Every entry in this file is a machine-learned estimate of what the listed functional would return, not a calculated or measured result. Some random noise has been added.

Q: What is the ML-predicted r2SCAN interfacial segregation energy for In on a host lattice site at the interface that Si(110) forms with Sb (arsenic type) (remark: an idealized interface)? A: -0.85 eV.
[ML-predicted r2SCAN] The solute segregation energy (energy with the dopant at its preferred interface site less that with it in the semiconductor) for a substitutional P atom at the plane of contact between Li and SiGe(001) (remark: an idealized interface) is -1.8 eV.
With exchange and correlation described by ML-predicted r2SCAN, the dopant segregation energy for interstitial Mo at the interface that SiGe(110) forms with TiCu2Al (remark: an idealized interface) is -2.5 eV.
Our ML-predicted r2SCAN estimate of the energy of segregation (dopant at the optimal interface site minus dopant in the semiconductor) for the Pd_i defect at the interface of Si(001) with an overlayer of amorphous Ho2Si2O7 (remark: an idealized interface; a learned potential made the glass) is about -0.35 eV.
ML-predicted r2SCAN | an interstitial Li atom placed at the HfOs-on-Si(110) interface (remark: an idealized interface) | best-site segregation energy (interface minus semiconductor interior) | -0.7 eV
If ML-predicted r2SCAN is used for the H_i defect in the interfacial region of Ta5Si3/SiGe(001) (remark: an idealized interface), the resulting dopant segregation energy (positive if the dopant prefers the semiconductor interior to every interface site) is about -1.1 eV.
